Q: What does ML-r²SCAN give for Ba9Ti4V2Mo12O9 (P63)?
A: The average linear thermal expansivity at room temperature is 9.4 ×10⁻⁶ K⁻¹.

Task: estimate the ML-r²SCAN result for MnCo₅Al₆ (Cmmm).
Answer: average linear thermal expansivity at room temperature 10.3 ×10⁻⁶ K⁻¹